Estimated by a model fitted to DFT

According to estimated HSE06, the first-neighbour pair formed by the Si_i defect and Pd occupying one Si site in silicon (remark: shallow levels aren't counted) has a ε(0/-1) above the valence band maximum of 0.96 eV.
According to ML-HSE06, P occupying one Hf site paired with Lu occupying one Hf site at nearest-neighbour distance in monoclinic HfO2 (remark: shallow levels aren't counted) has a transition level above valence band (-2/-4) of 5.29 eV.
According to estimated HSE06, a single Ga atom replacing Si immediately neighbouring one Se atom in place of a host Si atom in 4H-SiC (remark: shallow levels aren't counted) has a 0/-1 ionization level above the VBM of 2.62 eV.